Machine-learning estimates, not calculations

crystal & functional & work of separation per unit area [J/m^2] \\
\hline
Fd-3m SrPd2(111) on Fm-3m YB12(111) & ML-predicted r²SCAN+rVV10 & 3.47 \\